Approximate values from a learned model for real and hypothetical materials

FrTlZnSiTe4 in I222, (1 3 0) facet by ML-DFT (r2SCAN) -> surface energy σ 0.15 J/m²
H10C17SIBrO4 in P2_1 by ML-hybrid DFT (HSE06) -> estimated bandgap energy 3.45 eV
NaInAs4O12 in C2/m by ML-r2SCAN+rVV10 -> ΔE_f -1.53 eV atom⁻¹
Ir2P on BP(110) by ML-DFT (r2SCAN) -> specific interface energy γ_i 1.28 J/m²